## Li2CaGeTe3Se (space group P1), (100) facet
ML-r2SCAN meta-GGA results
γ_surf: 0.28 J m-2

## Er2Ir9Ga3 (space group C2/c), (110) facet
ML-r2SCAN meta-GGA results
γ_surf: 2.04 J m-2

## a-Sc0.23Ge0.28Se0.49
ML-r2SCAN meta-GGA results
remark: a learned potential made the glass
static relative permittivity: 19.7

## TmSiS3 (space group P-31m)
ML-r2SCAN meta-GGA results
bulk elastic modulus: 23.1 GPa

## Hf2PtAs (space group C2/m)
ML-r2SCAN meta-GGA results
bulk elastic modulus: 156 GPa

## a-Ge0.29Si0.2Te0.51
ML-r2SCAN with HSE06's shift results
remark: a learned potential made the glass; this method failed a lab check
estimated Tauc band gap: 0.69 eV

## Na3Ca2IrO6 (space group C2/m)
ML-r2SCAN meta-GGA results
hole mass: 7.6 m_0

## Ru(11-20)/single-layer GaTe junction
ML-r2SCAN+rVV10 results
ideal work of separation (unrelaxed): 2.28 J m-2